All values below are estimates from a machine-learned model of what the named method would give, not calculations or measurements. Some random noise has been added.

For a pair of adjacent defects in InGaZnO4 (P2/m) comprising the V_Zn defect and the Fe_i defect, the neutral-state binding energy at the ML-HSE06 level of theory is 6.2 eV.
As for an interstitial Li atom as a nearest neighbour of one Zr atom in place of a host Mo atom in bulk 2H-MoS2, the neutral-pair binding energy (positive when the pair is more stable than its separate neutral parts) with ML-HSE06 comes out at 1.1 eV.
Based on ML-HSE06, the pairwise binding energy for one Co atom in an interstitial position taken up by a vacancy on the N sublattice in wurtzite GaN (remark: all defects neutral) is estimated at 3.19 eV.
We report the ML-HSE06 defect-defect binding energy for the La-on-Y substitution with the Cl interstitial as its nearest neighbour in bixbyite Y2O3 (remark: all defects neutral) as about 0.7 eV.
Next is zinc-blende AlAs containing interstitial Co and an interstitial Pd atom as nearest neighbours (remark: all defects neutral), where ML-HSE06 puts the pair binding energy at 0.9 eV.
The ML-HSE06 data give the pair binding energy (neutral charge states, negative if unbound) for the Ti interstitial directly beside a single Y atom replacing Al in θ-Al2O3 as about 0.6 eV.
ML-HSE06 predicts the neutral-pair binding energy (positive when the pair is more stable than its separate neutral parts) for a pair of adjacent defects in ZnO (P63mc) comprising vanadium at an interstitial site and an interstitial O atom to be about 4.3 eV.
When a pair of adjacent defects in zinc-blende BAs comprising the Al interstitial and the Te_As substitutional defect is treated with ML-HSE06, the binding energy (energy released when two neutral defects form a neutral pair) is about 0.3 eV.
Density functional theory with ML-HSE06 puts the neutral-pair binding energy (positive when the pair is more stable than its separate neutral parts) for the Zr interstitial trapped at a single In vacancy in InP (F-43m) at 4.4 eV.
Entry for the nearest-neighbour pair of an interstitial Na atom and the Ti-on-Zn substitution in ZnO: ML-HSE06 complex binding energy (sum of the two neutral formation energies minus that of the neutral pair) = 0.22 eV.
Applied to the nearest-neighbour configuration of one Sb atom in place of a host O atom and the F-on-O substitution in rutile SnO2, ML-HSE06 gives the binding energy (cost of moving the two defects far apart, all species neutral) as 1.5 eV.
Our ML-HSE06 estimate of the pairing energy (isolated neutral defects minus neutral pair, positive if bound) for a pair of adjacent defects in cuprite Cu2O comprising the Re_Cu substitutional defect and the Cr-on-Cu substitution is 2.9 eV.
With the ML-HSE06 functional, the binding energy (drop in energy from two distant neutral defects to one neutral pair) for the nearest-neighbour configuration of a single Pd interstitial and an interstitial Pd atom in GaAs (F-43m) works out to 1.2 eV.
Evaluating the pair binding strength (energy by which the neutral pair lies below its separate neutral constituents) for a complex of one Br atom in place of a host S atom and F at a site normally held by S at nearest-neighbour separation in monolayer MoS2 with ML-HSE06 gives 0.7 eV.
Within ML-HSE06, the binding energy (drop in energy from two distant neutral defects to one neutral pair) for the Ru_Y substitutional defect and the Zr_i defect on neighbouring sites in bixbyite Y2O3 comes to 5.2 eV.
